Estimated by a model fitted to DFT

- Au (001) on top of NaTaO3 (120): ML-r2SCAN+rVV10 (remark: this method failed a lab check: a work of adhesion's change between two substrates) work of separation 0.59 J/m^2
- tetragonal AlInAs2 (100) [zincblende (110)] on top of orthorhombic SnS (100): ML-r2SCAN+rVV10 work of separation 0.33 J/m^2
- cubic TiN (100) on top of tetragonal LaOF (100): ML-r2SCAN+rVV10 (remark: this method failed a lab check: work of separation) work of separation 1 J/m^2
- Pm-3n Nb3Sn(110) on Pnma CaTiO3(100): ML-r2SCAN+rVV10 (remark: this method failed a lab check: work of separation) work of separation 2.58 J/m^2
- CuPd (110) on top of B-terminated HfB2 (0001): ML-r2SCAN+rVV10 (remark: this method has passed no lab check, and failed one on pairs that react) work of separation 4.11 J/m^2
- Li (110) on top of VN (001): ML-r2SCAN+rVV10 (remark: this method has passed no lab check, and failed one on pairs that react) work of separation 1.89 J/m^2
- cubic SnTe (110) on top of tetragonal CdZnTe2 (100) [zincblende (110)]: ML-r2SCAN+rVV10 work of separation 0.57 J/m^2
- orthorhombic Mo2C (111) on top of tetragonal BaS3 (001): ML-r2SCAN+rVV10 (remark: this method failed a lab check: work of separation) work of separation 2.56 J/m^2
- bcc Na (110) on top of hexagonal MoSe2 (0001): ML-r2SCAN+rVV10 (remark: this method failed a lab check: work of separation) work of separation 0.77 J/m^2
- tetragonal TiAl3 (001) on top of tetragonal Rb2HgO2 (101): ML-r2SCAN+rVV10 (remark: this method failed a lab check: work of separation) work of separation 0.39 J/m^2
- CsCl-type ThTe (110) on top of hexagonal MgB2 (10-11): ML-r2SCAN+rVV10 work of separation 1.84 J/m^2
- rhombohedral NiS (11-20) on top of orthorhombic CaH2 (001): ML-r2SCAN+rVV10 (remark: this method failed a lab check: work of separation) work of separation 0.98 J/m^2
- tetragonal Mo5Ge3 (110) on top of fcc Ni (111): ML-r2SCAN+rVV10 work of separation 3.87 J/m^2
- trigonal Sc2C (0001) on top of M-LiTa3O8 (110): ML-r2SCAN+rVV10 (remark: this method failed a lab check: work of separation) work of separation 2.32 J/m^2
- Be(0001) on Al-ended Ti3AlC2(0001) (312 MAX structure): ML-r2SCAN+rVV10 (remark: this method has passed no lab check, and failed one on pairs that react) work of separation 2.59 J/m^2
- Na (110) on top of Ca-terminated CaTiO3 (010): ML-r2SCAN+rVV10 (remark: this method failed a lab check: a work of adhesion's change between two substrates) work of separation 0.48 J/m^2